Surrogate-model predictions

Compound & Theory & Remark & Result \\
\hline
Mg$_{2}$NF(001) (I4$_{1}$/amd) on a CsBr(110) (Pm-3m) substrate & estimated r2SCAN+rVV10 & - & interface separation energy 0.41 J m-2 \\
P213 PtAl(111) on Pbcn Mo2C(101) & estimated r2SCAN+rVV10 & - & interface separation energy 4.02 J m-2 \\
LaNi$_{2}$(100) (Fd-3m) on a NdTe(100) (Fm-3m) substrate & estimated r2SCAN+rVV10 & - & interface separation energy 1.64 J m-2 \\
Cu$_{3}$Al(100) (Pmmn) on an Ag(110) (Fm-3m) substrate & estimated r2SCAN+rVV10 & - & interface separation energy 2.3 J m-2 \\
Fm-3m ZrN(100) on Im-3m Na(110) & estimated r2SCAN+rVV10 & - & interface separation energy 0.65 J m-2 \\
TaAs(103) (I4$_{1}$md) on a NiAl(110) (Pm-3m) substrate & estimated r2SCAN+rVV10 & - & interface separation energy 1.89 J m-2 \\
P$_{2}$O$_{5}$(100) (Pnma) on a Si(100) (Fd-3m) substrate & estimated r2SCAN+rVV10 & - & interface separation energy 0.41 J m-2 \\
Cmcm ZrSi2(021) on P63/mmc Hf(0001) & estimated r2SCAN+rVV10 & - & interface separation energy 3.81 J m-2 \\
CaNb$_{2}$O$_{4}$(010) (Pbcm) on a CaO(100) (Fm-3m) substrate & estimated r2SCAN+rVV10 & - & interface separation energy 0.67 J m-2 \\
SiC(110) (F-43m) on a NdGaO$_{3}$(100) (Pnma) substrate & estimated r2SCAN+rVV10 & - & interface separation energy 3.33 J m-2 \\
Mo$_{2}$GaC(10-12) (P6$_{3}$/mmc) on a NiCl$_{2}$(0001) (R-3m) substrate & estimated r2SCAN+rVV10 & this method failed a lab check: work of separation & interface separation energy 0.56 J m-2 \\
I4/mcm Nb5Ge3(110) on Pm-3n Nb3Ge(110) & estimated r2SCAN+rVV10 & - & interface separation energy 4.52 J m-2 \\
Cc Cu2GeSe3(010) on I-42d CuAlSe2(101) & estimated r2SCAN+rVV10 & - & interface separation energy 0.52 J m-2 \\
Ir$_{2}$Si(001) (Pnma) on a Ta$_{3}$N$_{5}$(001) (Cmcm) substrate & estimated r2SCAN+rVV10 & this method failed a lab check: work of separation & interface separation energy 2.38 J m-2 \\
CuSe$_{2}$(101) (Pnnm) on a CdSiAs$_{2}$(101) (I-42d) substrate & estimated r2SCAN+rVV10 & this method failed a lab check: work of separation & interface separation energy 0.47 J m-2 \\
P63/mmc Co(10-10) on P-6m2 LiPd(10-11) & estimated r2SCAN+rVV10 & - & interface separation energy 2.74 J m-2 \\
InSb(110) (F-43m) on a Ca$_{3}$SnO(110) (Pm-3m) substrate & estimated r2SCAN+rVV10 & - & interface separation energy 1.27 J m-2 \\
I4/mmm WSi2(110) on P63mc ZnS(0001)A [4H polytype] & estimated r2SCAN+rVV10 & this method failed a lab check: work of separation & interface separation energy 1.43 J m-2 \\
BiNbO$_{4}$(100) (Pnna) on a Zr$_{3}$GeO$_{8}$(101) (I-42m) substrate & estimated r2SCAN+rVV10 & - & interface separation energy 1.92 J m-2 \\
Pmmn RuB2(110) on I4/mcm TiSb2(101) & estimated r2SCAN+rVV10 & - & interface separation energy 2.19 J m-2 \\
SrHg(110) (Pm-3m) on an In(110) (I4/mmm) substrate & estimated r2SCAN+rVV10 & - & interface separation energy 1.35 J m-2 \\
W(100) (Im-3m) on a CoSi$_{2}$(111) (Fm-3m) substrate & estimated r2SCAN+rVV10 & - & interface separation energy 4.95 J m-2 \\
Pm-3m TbHg(110) on P63/mmc VP(10-10) & estimated r2SCAN+rVV10 & - & interface separation energy 2.34 J m-2 \\
Pm-3m Pd3Sn(100) on Pm-3m Ti3AlN(100) & estimated r2SCAN+rVV10 & - & interface separation energy 4.84 J m-2 \\
P63/mmc SrCuAs(11-20) on Fm-3m PbSe(111) & estimated r2SCAN+rVV10 & - & interface separation energy 1.08 J m-2 \\
HfB$_{2}$(0001) (P6/mmm) on a BaAl$_{2}$O$_{4}$(0001) (P6$_{3}$22) substrate & estimated r2SCAN+rVV10 & this method failed a lab check: work of separation & interface separation energy 2.64 J m-2 \\
ScF$_{3}$(110) (Pm-3m) on a GaN(110) (F-43m) substrate & estimated r2SCAN+rVV10 & - & interface separation energy 1.49 J m-2 \\
YPt$_{2}$(100) (Fd-3m) on an Ir$_{3}$Si(110) (I4/mcm) substrate & estimated r2SCAN+rVV10 & - & interface separation energy 4.56 J m-2 \\
ScB$_{2}$(11-20) (P6/mmm) on a NiSb(10-10) (P6$_{3}$/mmc) substrate & estimated r2SCAN+rVV10 & - & interface separation energy 2.05 J m-2 \\
Pd(111) on top of B-terminated MoB$_{2}$(0001) & estimated r2SCAN+rVV10 & this method has passed no lab check, and failed one on pairs that react & work of interfacial separation per unit area 3.94 J m-2 \\
Nb(100) (Im-3m) on a Ba$_{2}$PCl(10-14) (R-3m) substrate & estimated r2SCAN+rVV10 & this method failed a lab check: work of separation & interface separation energy 1.47 J m-2 \\
Pm-3m NbIr3(100) on I4/mmm WSi2(110) & estimated r2SCAN+rVV10 & - & interface separation energy 5.44 J m-2 \\